Machine-learning estimates for possibly hypothetical materials (not calculations):

formula & symmetry & system & functional & remark & result \\
\hline
Ba2GaSbO6 & Fm-3m, no. 225 & - & ML-DFT (r2SCAN) & - & me* 0.19 m_e \\
amorphous SiNH (atomic ratio Si:N:H = 85:8:7, 2.346 g/cm3) & - & - & ML-DFT (r2SCAN) & a learned potential made the glass & low-frequency dielectric constant 16 \\
Sm3Au3Bi4 & I-43d, no. 220 & antimony incorporated on the bismuth sublattice (Sb_Bi) & ML-r2SCAN+rVV10 with HSE06 band edges & further charges may be stable; 4f levels left out & (+/0) thermodynamic transition level above the valence band edge 0.1 eV \\
AgNbO3/LaInO3 (substrate: SrSnO3(001)) & - & - & an ML model of a dielectric-dependent hybrid + spin-orbit coupling & this method failed a lab check & conduction band discontinuity ΔEc (positive if higher in LaInO3) 2.0 eV \\
ZnSTe (Te fraction 0.375)/Zn0.5Mg0.5S0.5Se0.5 (substrate: Ge(110)) & - & - & ML-HSE06 + spin-orbit coupling & this method failed a lab check & valence band discontinuity ΔEv (positive if higher in ZnS0.625Te0.375) 1.1 eV \\
P42/mnm GeO2(100) on Fm-3m Mg2Ge(111) & - & - & ML-r2SCAN+rVV10 with HSE06 band edges & - & valence band discontinuity ΔEv (positive if higher in GeO2) -3.9 eV \\
LaPt9Sr2 & P4/mmm & - & ML-DFT (r2SCAN) & - & plasma energy 3.7 eV \\
strontium nitride bromide & R-3m, no. 166 & (10-11) surface & ML-DFT (r2SCAN) & - & VBM depth below vacuum 3.5 eV \\